Machine-learning estimates, not calculations

cubic SrMg(110) with a cubic Li(100) overlayer was studied in ML-r²SCAN+rVV10, where its ideal work of separation equals 0.94 J/m^2.

Within ML-r²SCAN+rVV10, rhombohedral La4Ti3O12(0001) with a monoclinic MoO2(100) overlayer (remark: this method failed a lab check: work of separation) is found to have an ideal work of separation of 1.16 J/m^2.